{"formula": "C2/m Gd3BiO3(100) on Pmc21 AlGaN2(010) [wurtzite (10-10)]", "xc": "ML-r2SCAN+rVV10 with HSE06 band edges", "remark": "4f levels left out", "valence-band edge of Gd3BiO3 above that of AlGaN2 [eV]": 3.4}
{"formula": "C4H8N2O3", "sg": "P21/c, No. 14", "xc": "ML-r2SCAN+rVV10", "average electron effective mass [m_0]": 6}
{"formula": "LiCrO3", "sg": "R3c, No. 161", "xc": "ML-HSE06", "average electron effective mass [m_0]": 2.4}
{"formula": "Cs3CrS4", "sg": "R3m, No. 160", "xc": "ML-r2SCAN+rVV10", "remark": "without LO-TO splitting", "ω_max(Γ) [cm-1]": 472}
{"formula": "film of I41/amd Mo2N(101) on R-3m NaTlO2(10-14)", "xc": "ML-r2SCAN+rVV10 with HSE06 band edges", "remark": "this method failed a lab check", "φBn [eV]": -0.6}
{"formula": "1L-GeS in contact with Y(0001)", "xc": "ML-r2SCAN+rVV10", "work per unit area to rigidly separate the interface [J/m^2]": 4.8}
{"formula": "TiNb4GeO10", "sg": "P-3m1, No. 164", "case": "(0001) surface plane", "xc": "ML-r2SCAN", "energy of hydrogen adsorption with the regularized-restored SCAN (r²SCAN) functional [eV]": -0.3}
{"formula": "Fm-3m CaSe(100)/Pm-3m KTaO3(100) heterointerface", "xc": "ML-r2SCAN+rVV10 with HSE06 band edges", "valence-band edge of CaSe above that of KTaO3 [eV]": 2.4}
{"formula": "1L-GeS in contact with Rh(111)", "xc": "ML-r2SCAN+rVV10", "work per unit area to rigidly separate the interface [J/m^2]": 2.5}
{"formula": "Pa2CuAu3", "sg": "Fmmm, No. 69", "case": "V_Cu (q = 0), Cu-rich", "xc": "ML-r2SCAN", "E_f [eV]": 1.2}
{"formula": "MgIr2Se4", "sg": "Fd-3m", "xc": "ML-r2SCAN", "average electron effective mass [m_0]": 0.4}
{"formula": "Si8O23", "sg": "P2/c, No. 13", "case": "(10-1) surface plane, from the bulk band edges", "xc": "ML-r2SCAN+U", "ionization energy [eV]": 7.6}